To the reader: each result here is what a machine-learned model estimates the named functional would give, not a calculation or measurement. Some random noise has been added.

Question: For the (V_Ge–Ta_Ge) defect complex in α-Ge, what is the E_bind (positive = bound) for neutral defects in ML-predicted hybrid DFT (HSE06)? Answer: about 2.1 eV.
Modelling the TiN (001)/rutile-structured TiO2 (100) boundary decorated with an amount of H equivalent to 0.20 ML (remark: not checked against measurements) with ML-predicted DFT (r2SCAN), one finds that the work of separation after relaxation is 0.88 J m⁻².
The ML-predicted r2SCAN+rVV10 data give the relaxed separation energy per unit area for the Sn (100)/ε-TaN-structured TaN (10-11) stack with Mn at a dose of 1.4e15 cm^-2 between the layers (remark: this method has passed no lab check, and failed one on pairs that react) as 3.7 J m⁻².
The table lists the ML-predicted r2SCAN+rVV10 interfacial work of separation for Ag (111) on rock salt-structured TaN (001) with 13.2 H atoms per square nanometre where the two meet (remark: this method has passed no lab check, and failed one on pairs that react) as about 1.71 J m⁻².
For vanadium at an interstitial site in the interfacial region of YGa6/Si (111) (remark: an idealized interface), the ML-predicted DFT (r2SCAN) interface segregation energy is -1.8 eV.
The ML-predicted DFT (r2SCAN) result for the segregation energy (minimum dopant energy over interface sites minus its energy within the semiconductor) of an interface between ScRu and Si (001) containing S occupying one Si site (remark: an idealized interface) is -2.4 eV.
We consider an interstitial Ag atom in the interfacial region of Pt3In/Si (110) (remark: an idealized interface), for which the ML-predicted DFT (r2SCAN) best-site segregation energy (interface minus semiconductor interior) is about -2.0 eV.
Using ML-predicted r2SCAN+rVV10, we find that the impurity-modified work of separation for the Sb (0001)/Re-terminated ReB2 (0001) interface with an amount of C equivalent to 0.57 ML (remark: this method has passed no lab check, and failed one on pairs that react) is about 1.5 J m⁻².
The ML-predicted hybrid DFT (HSE06) functional places the complex binding energy for neutral defects (positive = bound) for a nearest-neighbor Fe_i–Hf_Si pair in zinc-blende SiGe (#216, an ordered alloy) at 0.54 eV.
Density functional theory with ML-predicted DFT (r2SCAN) puts the segregation energy (minimum dopant energy over interface sites minus its energy within the semiconductor) for an extra Cr atom between lattice sites in the interfacial region of TiAl3/Si (001) (remark: an idealized interface) at -1.9 eV.
In the case of the Ca(Ga)–Be(Ga) complex in GaSb, the binding energy (> 0 is attractive) for neutral defects from ML-predicted hybrid DFT (HSE06) is about 0.86 eV.
For the interfacial segregation energy (energy at the preferred interface site, taking the semiconductor interior as zero) for interstitial F at the interface that Si (111) forms with Ni3Ge (Cu3Au type) (remark: an idealized interface), the ML-predicted DFT (r2SCAN) value is -1.1 eV.
If ML-predicted hybrid DFT (HSE06) is used for an interstitial Au atom attached to the vacancy-centred Te2V cluster in diamond cubic Si (Fd-3m), the resulting trap binding energy (last interstitial only, all species neutral, positive if trapped) is 3.8 eV.
Evaluating the pairing energy for neutral pair from neutral constituents (positive = bound) for the Ta(i)-Pd(i) associate in zinc-blende Si0.5Ge0.5 (F-43m, ordered alloy structure) with ML-predicted hybrid DFT (HSE06) gives about 1.1 eV.
ML-predicted DFT (r2SCAN) | an interstitial Cu atom at an interface site in the ScPt3/Si (111) stack (remark: an idealized interface) | dopant segregation energy (best interface site relative to the semiconductor interior, negative if the interface is preferred) | about -1.8 eV
For the Cu_i defect at the interface of Ge (111) with an overlayer of PtGe2 (remark: an idealized interface), we find the ML-predicted DFT (r2SCAN) interfacial dopant segregation energy to be -1.6 eV.
ML-predicted hybrid DFT (HSE06) | vanadium on Ge's site next to interstitial H in zinc-blende SiGe (F-43m, an ordered alloy) | E_bind (positive if bound) for neutral pair from neutral constituents | about 2.04 eV
